Surrogate-model predictions

When hexagonal Ta2AlC(0001) on top of hexagonal BeO(0001)A is calculated with surrogate r²SCAN+rVV10 (remark: this method failed a lab check: work of separation), the work of separation is 3.12 J/m².
When Fm-3m Ca(100) on Cmcm Sr2Ta2O7(010) is calculated with surrogate r²SCAN+rVV10 (remark: this method failed a lab check: work of separation), the work of separation is 1.35 J/m².
When Ir(001)/Y-terminated YB2(11−21) (aluminium diboride structure) is calculated with surrogate r²SCAN+rVV10 (remark: this method has passed no lab check, and failed one on pairs that react), the work of separation is 4.04 J/m².
When P4/mmm PdHg(111) on P6222 TaGe2(0001) is calculated with surrogate r²SCAN+rVV10, the work of separation is 2.65 J/m².
When tetragonal Co2B(101) on top of cubic Au(111) is calculated with surrogate r²SCAN+rVV10, the work of separation is 2.99 J/m².
We ran surrogate r²SCAN+rVV10 on hexagonal NbN(10-10) on top of cubic Li2O(111) (remark: this method failed a lab check: work of separation) and found that its work of separation is 0.82 J/m².
When cubic LaNi2(100) on top of rhombohedral PtCoO2(0001) is calculated with surrogate r²SCAN+rVV10, the work of separation is 4.88 J/m².
We ran surrogate r²SCAN+rVV10 on cubic NbRh3(110) on top of cubic Co2FeAl(110) and found that its work of separation is 4.57 J/m².
We ran surrogate r²SCAN+rVV10 on Pnma SrNbO3(101) on P63/mmc Ta4AlC3(0001) and found that its work of separation is 2.7 J/m².
We ran surrogate r²SCAN+rVV10 on cubic TiC(100) on top of orthorhombic Nb3B4(001) and found that its work of separation is 3.5 J/m².
We ran surrogate r²SCAN+rVV10 on hexagonal SrAg5(0001) on top of rhombohedral CaCO3(0001) (remark: this method failed a lab check: work of separation) and found that its work of separation is 0.69 J/m².
When tetragonal SrGa4(103) on top of cubic Ni(111) is calculated with surrogate r²SCAN+rVV10, the work of separation is 2.85 J/m².
We ran surrogate r²SCAN+rVV10 on monoclinic HfSe3(001) on top of tetragonal BaWO4(001) and found that its work of separation is 0.27 J/m².
When cubic V(100) on top of tetragonal CaHBr(001) is calculated with surrogate r²SCAN+rVV10 (remark: this method failed a lab check: work of separation), the work of separation is 0.38 J/m².
We ran surrogate r²SCAN+rVV10 on cubic LaPb3(110) on top of cubic Ag2O(110) (remark: this method failed a lab check: work of separation) and found that its work of separation is 3.31 J/m².
When Ag(111)/V-terminated VB2(0001) (aluminium diboride structure) is calculated with surrogate r²SCAN+rVV10 (remark: this method has passed no lab check, and failed one on pairs that react), the work of separation is 3.26 J/m².
We ran surrogate r²SCAN+rVV10 on Pm-3m K3AuO(110) on R-3m RbNdS2(10-14) and found that its work of separation is 0.53 J/m².
We ran surrogate r²SCAN+rVV10 on rhombohedral B6O(10-11) on top of orthorhombic AlGaN2(010) [wurtzite (10-10)] and found that its work of separation is 2.49 J/m².
We ran surrogate r²SCAN+rVV10 on TiN(001)/MoB2(10−14) (rhombohedral MoB2 structure) (remark: this method has passed no lab check, and failed one on pairs that react) and found that its work of separation is 2.09 J/m².
When Im-3m Fe(110) on Pm-3m BaNbO3(100) is calculated with surrogate r²SCAN+rVV10, the work of separation is 2.63 J/m².
When La(001) on YTaO4(010) (M′-fergusonite structure) is calculated with surrogate r²SCAN+rVV10 (remark: this method failed a lab check: a work of adhesion's change between two substrates), the work of separation is 1.2 J/m².
When orthorhombic TaB(001) on top of orthorhombic NiSi(111) is calculated with surrogate r²SCAN+rVV10, the work of separation is 4.4 J/m².
When cubic HfIr3(100) on top of rhombohedral Pd20Te7(01-12) is calculated with surrogate r²SCAN+rVV10, the work of separation is 4.03 J/m².
We ran surrogate r²SCAN+rVV10 on cubic LaRh2(100) on top of orthorhombic Cs2S(100) (remark: this method failed a lab check: work of separation) and found that its work of separation is 0.94 J/m².